According to ML-r2SCAN+rVV10 with HSE06 band edges, Te (10-10) [P3_121]/Ag2BaSnS4 (100) [I222] has a conduction band offset Ec(Te) − Ec(Ag2BaSnS4) of -0.58 eV.
According to ML-r2SCAN+rVV10 with HSE06 band edges, La2O3 (0001) [P-3m1]/UO2F2 (0001) [R-3m] has a conduction band offset Ec(La2O3) − Ec(UO2F2) of 3.79 eV.
According to ML-r2SCAN+rVV10 with HSE06 band edges, ScN (100) [Fm-3m]/Ga2O3 (01-12) [R-3c] has a conduction band offset Ec(ScN) − Ec(Ga2O3) of -1.20 eV.
According to ML-r2SCAN+rVV10 with HSE06 band edges, LaLuO3 (001) [Pnma]/SnSe (100) [Pnma] has a conduction band offset Ec(LaLuO3) − Ec(SnSe) of 3.17 eV.
At the ML-r2SCAN+rVV10 with HSE06 band edges level, P63mc AlN(11-20) on Pnnm FeAs2(010) shows a conduction band offset Ec(AlN) − Ec(FeAs2) of 2.40 eV.
According to ML-r2SCAN+rVV10 with HSE06 band edges, BaB2Se6 (001) [Cmce]/SrO (100) [Fm-3m] has a conduction band offset Ec(BaB2Se6) − Ec(SrO) of -2.85 eV.
According to ML-r2SCAN+rVV10 with HSE06 band edges, Fm-3m Ar(110) on P42/mnm NiF2(110), fit 2 has a conduction band offset Ec(Ar) − Ec(NiF2) of 2.66 eV.
At the ML-r2SCAN+rVV10 with HSE06 band edges level, Zr3GeO8 (001) [I-42m]/PrOCl (001) [P4/nmm] (remark: 4f levels left out) shows a conduction band offset Ec(Zr3GeO8) − Ec(PrOCl) of -0.93 eV.
At the ML-r2SCAN+rVV10 with HSE06 band edges level, NaCl (100) [Fm-3m]/CaSb2O6 (11-20) [P-31m] shows a conduction band offset Ec(NaCl) − Ec(CaSb2O6) of 2.19 eV.
At the ML-r2SCAN+rVV10 with HSE06 band edges level, PbF2 (110) [Fm-3m]/AlInP2 (112) [P-4m2] [zincblende (110)] shows a conduction band offset Ec(PbF2) − Ec(AlInP2) of 0.38 eV.
According to ML-r2SCAN+rVV10 with HSE06 band edges, Pnma Sr2Ge(001) on R-3c NaNO3(10-14) has a conduction band offset Ec(Sr2Ge) − Ec(NaNO3) of 0.07 eV.
According to ML-r2SCAN+rVV10 with HSE06 band edges, Li2AgSb (110) [F-43m]/HfO2 (111) [Fm-3m], coincidence cell 2 has a conduction band offset Ec(Li2AgSb) − Ec(HfO2) of -0.03 eV.